Estimates for ideal, clean interfaces

ML-estimated r2SCAN+rVV10 run on Pm-3n Nb3Ge(111) on P63/mmc MoTe2(0001) (remark: this method failed a lab check: work of separation) finished: interfacial work of separation = 1.35 J m⁻²
ML-estimated r2SCAN+rVV10 run on CdI2-type PdTe2(0001) grown on cubic SrPd2(111) finished: interfacial work of separation = 1.71 J m⁻²
ML-estimated r2SCAN+rVV10 run on GaN(10−10) with a La(111) overlayer (remark: this method failed its lab check) finished: interfacial work of separation = 2.64 J m⁻²
ML-estimated r2SCAN+rVV10 run on TaN-terminated tungsten carbide-structured TaN(10−11) with a Sr(001) overlayer (remark: this method has passed no lab check, and failed one on pairs that react) finished: interfacial work of separation = 1.96 J m⁻²
ML-estimated r2SCAN+rVV10 run on B2 NdCd(100) grown on monoclinic ZrTe3(10-1) finished: interfacial work of separation = 2.48 J m⁻²
ML-estimated r2SCAN+rVV10 run on P-3m1 MgI2(0001) on R-3m Ca2Pt3O8(0001) finished: interfacial work of separation = 0.32 J m⁻²
ML-estimated r2SCAN+rVV10 run on NaCl-type GdSb(100) grown on β-Co(111) finished: interfacial work of separation = 2.57 J m⁻²
ML-estimated r2SCAN+rVV10 run on P213 ZrOS(110) on P-4m2 Si3Ge(112) [diamond structure (110)] finished: interfacial work of separation = 1.59 J m⁻²
ML-estimated r2SCAN+rVV10 run on B1 HoAs(100) grown on cubic YSe(100) finished: interfacial work of separation = 1.6 J m⁻²
ML-estimated r2SCAN+rVV10 run on YB6(111) with an In(101) overlayer (remark: this method has passed no lab check, and failed one on pairs that react) finished: interfacial work of separation = 0.93 J m⁻²
ML-estimated r2SCAN+rVV10 run on face-centered cubic Pt(110) grown on D03 Fe3Si(110) finished: interfacial work of separation = 5.04 J m⁻²
ML-estimated r2SCAN+rVV10 run on cubic LaRh2(110) grown on hexagonal Ti2GaC(0001) finished: interfacial work of separation = 4.23 J m⁻²